Surrogate-model predictions

Compound  Theory  Remark  Result
tetragonal Ti2N(110) on orthorhombic InS(101)  ML-estimated r2SCAN+rVV10  this method failed a lab check: work of separation  interface separation energy 3.33 J m⁻²
fluorite-type PtIn2(110) on pyrochlore-type La2Zr2O7(110)  ML-estimated r2SCAN+rVV10  this method failed a lab check: work of separation  interface separation energy 0.61 J m⁻²
cubic HfN(100) on orthorhombic Hf3AlN(010)  ML-estimated r2SCAN+rVV10  -  interface separation energy 2.82 J m⁻²
hexagonal VP(10-10) on SiC(100) [F-43m]  ML-estimated r2SCAN+rVV10  this method failed a lab check: work of separation  interface separation energy 4.49 J m⁻²
cubic Co2MnSi(110) on hexagonal CaP(10-10)  ML-estimated r2SCAN+rVV10  this method failed a lab check: work of separation  interface separation energy 2.17 J m⁻²
hexagonal Zr5Al3C(10-10) on cubic TaIr3(100)  ML-estimated r2SCAN+rVV10  -  interface separation energy 5.64 J m⁻²
rhombohedral B(11-20) on orthorhombic Sr3GeO(100)  ML-estimated r2SCAN+rVV10  -  interface separation energy 2.24 J m⁻²
I-43m Li3NbO4(110) on F-43m AlAs(110)  ML-estimated r2SCAN+rVV10  -  interface separation energy 0.79 J m⁻²
cubic CdTe(100) on orthorhombic Ca3SiO(100)  ML-estimated r2SCAN+rVV10  -  interface separation energy 1.26 J m⁻²
rhombohedral TiNb3O6(10-11) on orthorhombic Sc2Se3(001)  ML-estimated r2SCAN+rVV10  -  interface separation energy 1.17 J m⁻²
triclinic CaGe2O5(10-1) on hexagonal GaN(11-20)  ML-estimated r2SCAN+rVV10  -  interface separation energy 1.35 J m⁻²
monoclinic Pt3Si(110) on MgCu2-type NdPt2(111)  ML-estimated r2SCAN+rVV10  -  interface separation energy 4 J m⁻²
antifluorite Rh2P(111) on hexagonal Sr(10-11)  ML-estimated r2SCAN+rVV10  -  interface separation energy 2.14 J m⁻²
cubic NaBr(110) on tetragonal AgInS2(101)  ML-estimated r2SCAN+rVV10  -  interface separation energy 0.35 J m⁻²
hexagonal YSi2(10-10) on cubic PtSn2(111)  ML-estimated r2SCAN+rVV10  -  interface separation energy 1.24 J m⁻²
C2/m Sr2Ru3O10(10-1) on Fm-3m Ba2MgWO6(100)  ML-estimated r2SCAN+rVV10  this method failed a lab check: work of separation  interface separation energy 1.5 J m⁻²
Fm-3m Ag(110) on P-3m1 SnS2(0001)  ML-estimated r2SCAN+rVV10  this method failed a lab check: work of separation  interface separation energy 0.91 J m⁻²
cubic Nb3Sn(110) on cubic ZrO2(110)  ML-estimated r2SCAN+rVV10  this method failed a lab check: work of separation  interface separation energy 2.47 J m⁻²
orthorhombic LaInO3(110) on trigonal BaMg2P2(0001)  ML-estimated r2SCAN+rVV10  -  interface separation energy 1.44 J m⁻²
Ce(001) bonded to CrB-type NbB(111)  ML-estimated r2SCAN+rVV10  this method has passed no lab check, and failed one on pairs that react  work of interfacial separation per unit area 3.17 J m⁻²
orthorhombic YSi(001) on trigonal ZrTe2(0001)  ML-estimated r2SCAN+rVV10  -  interface separation energy 0.93 J m⁻²
fluorite-type PtIn2(111) on cementite-type Cr3C(010)  ML-estimated r2SCAN+rVV10  -  interface separation energy 3.31 J m⁻²
tetragonal CuGaS2(110) on cubic K2O(110)  ML-estimated r2SCAN+rVV10  -  interface separation energy 1.09 J m⁻²
tetragonal Ni3P(110) on rock-salt ThGe(100)  ML-estimated r2SCAN+rVV10  -  interface separation energy 2.56 J m⁻²